Predictions of a model fitted to DFT for known or invented materials (not first-principles results).

When AgBiSeS (P63mc) is calculated with ML-HSE, the predicted energy band gap is 1.33 eV.

When monoclinic CsRh5S8 (No. 12) is calculated with ML-HSE, the predicted energy band gap is 1.33 eV.

We ran ML-HSE on Ca2GaSi2O7Cl (P4bm) and found that its predicted energy band gap is 6.17 eV.

We ran ML-HSE on NiCoSnF6 (P312) and found that its predicted energy band gap is 4.41 eV.

When monoclinic Zr9ScZn2O22 (No. 8) is calculated with ML-HSE, the predicted energy band gap is 0.47 eV.

When SrLaZnSbO6 (P-1) is calculated with ML-HSE, the predicted energy band gap is 4.36 eV.

We ran ML-HSE on monoclinic ZnCu3Ni16O20 (No. 4) and found that its predicted energy band gap is 2.99 eV.

We ran ML-HSE on monoclinic Cd7CoCr22S40 (No. 5) and found that its predicted energy band gap is 1.65 eV.

When triclinic Zn7PbSi8Bi4As12 (No. 1) is calculated with ML-G0W0 with spin-orbit coupling, the predicted energy band gap is 0.59 eV.

When monoclinic CaAl2C3Se2 (No. 4) is calculated with ML-HSE, the predicted energy band gap is 1.86 eV.

We ran ML-HSE on cubic K2PbF6 (No. 225) and found that its predicted energy band gap is 5.75 eV.

When trigonal Bi2Ge2Se5 (No. 164) is calculated with ML-HSE06+D3, the predicted energy band gap is 0.71 eV.

When Pt2InSbSe2 (P21) is calculated with ML-HSE, the predicted energy band gap is 0.56 eV.

We ran ML-HSE on orthorhombic SnZr2N3 (No. 71) and found that its predicted energy band gap is 0.00 eV.

We ran ML-HSE on triclinic Gd4U2In2Co2O15 (No. 2) and found that its predicted energy band gap is 2.48 eV.

When orthorhombic K2BO2(OH) (No. 62) is calculated with ML-HSE, the predicted energy band gap is 5.36 eV.